1. Cd3MgSe4 [P-43m]: ML-r²SCAN, of the electrons alone, at long wavelengths optical refractive index 2.40
2. In<sub>2</sub>O<sub>9</sub>Sr<sub>3</sub>W [Immm, no. 71]: ML-HSE06 optical refractive index 1.99
3. Ba<sub>2</sub>HfMgS<sub>5</sub> [Cmc2<sub>1</sub>, no. 36]: ML-HSE06 optical refractive index 2.26
4. Be<sub>4</sub>N<sub>12</sub>P<sub>6</sub>S [P1, no. 1]: ML-HSE06 optical refractive index 1.99
5. CoNiF5 [P-1]: ML-PBEsol+U optical refractive index 1.84
6. PtS<sub>9</sub>SeSnZr<sub>3</sub> [C2/m, no. 12]: ML-HSE06 optical refractive index 2.84
7. Al<sub>3</sub>Li<sub>4</sub>Nb<sub>5</sub>O<sub>25</sub>Te<sub>3</sub> [Cm, no. 8]: ML-r²SCAN, of the electrons alone, at long wavelengths optical refractive index 2.11
8. Rb6LaY2Bi3O18 [P-1]: ML-r²SCAN, of the electrons alone, at long wavelengths optical refractive index 1.96
9. BeF<sub>5</sub>NPRb [P-1, no. 2]: ML-r²SCANh, of the electrons alone, at long wavelengths optical refractive index 1.392
10. Cd<sub>2</sub>NbO<sub>7</sub>Sb [Ima2, no. 46]: ML-r2SCAN optical refractive index 2.17
11. BaF<sub>2</sub>MoO<sub>3</sub> [P2<sub>1</sub>, no. 4]: ML-r²SCAN, of the electrons alone, at long wavelengths optical refractive index 1.78
12. La2O2Se [P-3m1]: ML-r²SCAN, of the electrons alone, at long wavelengths optical refractive index 2.27